Surrogate-model predictions

According to ML-predicted r2SCAN+rVV10, PrN(100) covered by La₂Hf₂O₇(110) has a work of separation of 0.9 J/m².

According to ML-predicted r2SCAN+rVV10, Mo₅Ge₃(110) covered by Mn₂Au(110) has a work of separation of 3.1 J/m².

At the ML-predicted r2SCAN+rVV10 level, PbTe(110) covered by Ti₃InN(110) (remark: this method failed a lab check: work of separation) shows a work of separation of 1.9 J/m².

According to ML-predicted r2SCAN+rVV10, Si₂CN₄(100) covered by ScB₂(101̄1) (remark: this method failed a lab check: work of separation) has a work of separation of 2.1 J/m².

At the ML-predicted r2SCAN+rVV10 level, P63/mmc NiSb(0001) on Cmcm CaAg(001) shows a work of separation of 2.4 J/m².

According to ML-predicted r2SCAN+rVV10, KSmS₂(101̄4) covered by Fe₃C(110) (remark: this method failed a lab check: work of separation) has a work of separation of 1.5 J/m².

According to ML-predicted r2SCAN+rVV10, SrSnO₃(001) covered by V₃Sb(110) (remark: this method failed a lab check: work of separation) has a work of separation of 3.9 J/m².

At the ML-predicted r2SCAN+rVV10 level, perovskite CaSnO₃(001) covered by NaTmS₂(101̄4) shows a work of separation of 0.9 J/m².

According to ML-predicted r2SCAN+rVV10, Im-3m V(100) on Ia-3 Y2O3(110) (remark: this method failed a lab check: work of separation) has a work of separation of 1.9 J/m².

At the ML-predicted r2SCAN+rVV10 level, Ti₂N(110) covered by LaH₂(111) shows a work of separation of 2 J/m².

At the ML-predicted r2SCAN+rVV10 level, Cu₂MgSiS₄(010) covered by trigonal SiO₂(011̄1) shows a work of separation of 0.7 J/m².

At the ML-predicted r2SCAN+rVV10 level, InSb(110) covered by YIr₂(110) (remark: this method failed a lab check: work of separation) shows a work of separation of 2.5 J/m².

According to ML-predicted r2SCAN+rVV10, Co₂FeAl(111) covered by Ti₂GaN(0001) has a work of separation of 5 J/m².

At the ML-predicted r2SCAN+rVV10 level, TbNiSb(100) covered by V₃S(100) (remark: this method failed a lab check: work of separation) shows a work of separation of 2.9 J/m².

At the ML-predicted r2SCAN+rVV10 level, Cmcm CsCuO(100) on P63mc GaN(10-10) shows a work of separation of 1 J/m².

At the ML-predicted r2SCAN+rVV10 level, P4/mmm NbIr(110) on P42/nmc HfO2(100) (remark: this method failed a lab check: work of separation) shows a work of separation of 2.3 J/m².